Estimated by a model fitted to DFT

Within ML-predicted r²SCAN+rVV10, Li (110) on NbPd₃ (101) is found to have a work of separation per unit area of 2.7 J m⁻².
ε-GaSe (0001) on Na₃P (0001) was studied in ML-predicted r²SCAN+rVV10, where its work of separation per unit area equals 0.3 J m⁻².
Within ML-predicted r²SCAN+rVV10, rhombohedral Al₂O₃ (0001) on AgBr (100) is found to have a work of separation per unit area of 0.9 J m⁻².
Ta₅N₆ (0001) on FePd (101) was studied in ML-predicted r²SCAN+rVV10, where its work of separation per unit area equals 2.8 J m⁻².
SrMoO₄ (001) with a Zr (0001) overlayer was studied in ML-predicted r²SCAN+rVV10 (remark: this method failed a lab check: a work of adhesion's change between two substrates), where its interface separation energy equals 2.2 J m⁻².
Ru₅Si₃ (010) on Pt₃Si (11-1) was studied in ML-predicted r²SCAN+rVV10, where its work of separation per unit area equals 3.9 J m⁻².
Within ML-predicted r²SCAN+rVV10, Li (110) on NaBr (100) (remark: this method failed a lab check: work of separation) is found to have a work of separation per unit area of 0.3 J m⁻².
Within ML-predicted r²SCAN+rVV10, W₅Si₃ (110) on Mg₂Sn (111) (remark: this method failed a lab check: work of separation) is found to have a work of separation per unit area of 1.8 J m⁻².
Cu₂CdGeTe₄ (001) on CsPbCl₃ (100) was studied in ML-predicted r²SCAN+rVV10, where its work of separation per unit area equals 0.3 J m⁻².
Within ML-predicted r²SCAN+rVV10, PdTe₂ (0001) on NiSb (10-11) is found to have a work of separation per unit area of 1.5 J m⁻².
Mo(110) on ScN(001) (rock salt structure) was studied in ML-predicted r²SCAN+rVV10 (remark: this method failed its lab check), where its interface separation energy equals 2.2 J m⁻².
ScPd₃ (110) on TiO (201) was studied in ML-predicted r²SCAN+rVV10, where its work of separation per unit area equals 3.1 J m⁻².
P-6m2 MoC(11-20) on Fm-3m Rh(111) was studied in ML-predicted r²SCAN+rVV10, where its work of separation per unit area equals 4.7 J m⁻².
Within ML-predicted r²SCAN+rVV10, P63/mcm Zr5Si3(10-10) on Pnma SrSnO3(001) (remark: this method failed a lab check: work of separation) is found to have a work of separation per unit area of 3.6 J m⁻².
Within ML-predicted r²SCAN+rVV10, Li₂SiO₃ (100) with a NiAl (110) overlayer (remark: this method failed a lab check: a work of adhesion's change between two substrates) is found to have an interface separation energy of 0.5 J m⁻².
HfRu (110) on HfSiO₄ (101) was studied in ML-predicted r²SCAN+rVV10 (remark: this method failed a lab check: work of separation), where its work of separation per unit area equals 2.2 J m⁻².
Within ML-predicted r²SCAN+rVV10, FeAl₃Si₂ (001) on Mo₂N (001) is found to have a work of separation per unit area of 3.7 J m⁻².
Within ML-predicted r²SCAN+rVV10, Mo (100) on fcc Co (100) is found to have a work of separation per unit area of 4.4 J m⁻².
Within ML-predicted r²SCAN+rVV10, Nb₆C₅ (110) on Ir₂Si (001) is found to have a work of separation per unit area of 4.2 J m⁻².
CaAl₄O₇ (11-1) on ScAlN₂ (010) [wurtzite (10-10)] was studied in ML-predicted r²SCAN+rVV10, where its work of separation per unit area equals 2 J m⁻².
Within ML-predicted r²SCAN+rVV10, K (111) on NiSi₂ (111) is found to have a work of separation per unit area of 1.1 J m⁻².
Within ML-predicted r²SCAN+rVV10, Ta₂Si (112) on MgCl₂ (0001) (remark: this method failed a lab check: work of separation) is found to have a work of separation per unit area of 0.4 J m⁻².
Ru (0001) on ScPd₃ (110) was studied in ML-predicted r²SCAN+rVV10, where its work of separation per unit area equals 3.7 J m⁻².
Within ML-predicted r²SCAN+rVV10, LuTaO₄ (010) on BeO (10-10) is found to have a work of separation per unit area of 0.6 J m⁻².
R-3m KPrTe2(0001) on P4mm BaTiO3(210) was studied in ML-predicted r²SCAN+rVV10, where its work of separation per unit area equals 0.8 J m⁻².
Within ML-predicted r²SCAN+rVV10, Pm-3m ErMg(111) on P63/mmc MoTe2(0001) (remark: this method failed a lab check: work of separation) is found to have a work of separation per unit area of 1.6 J m⁻².
LaZn (110) on CaPtO₃ (110) was studied in ML-predicted r²SCAN+rVV10 (remark: this method failed a lab check: work of separation), where its work of separation per unit area equals 4.9 J m⁻².
Within ML-predicted r²SCAN+rVV10, Im-3m Ta(100) on Fm-3m Rh(100) is found to have a work of separation per unit area of 5.6 J m⁻².
hexagonal La (0001) on ScAl₃C₃ (0001) was studied in ML-predicted r²SCAN+rVV10 (remark: this method failed a lab check: work of separation), where its work of separation per unit area equals 2.5 J m⁻².
MoB (001) on ZnSnO₃ (11-20) was studied in ML-predicted r²SCAN+rVV10 (remark: this method failed a lab check: work of separation), where its work of separation per unit area equals 1.9 J m⁻².
Within ML-predicted r²SCAN+rVV10, Ba₂Nb₅O₉ (001) on RuSb₂ (110) (remark: this method failed a lab check: work of separation) is found to have a work of separation per unit area of 1.1 J m⁻².
Within ML-predicted r²SCAN+rVV10, TiAl-terminated Ti₃AlC (001) with a Cr (110) overlayer (remark: this method has passed no lab check, and failed one on pairs that react) is found to have an interface separation energy of 3.3 J m⁻².